Machine-learning estimates, not calculations

PaAs2 (001) with an Al (111) overlayer | surrogate r²SCAN+rVV10 | separation work: 1.25 J/m2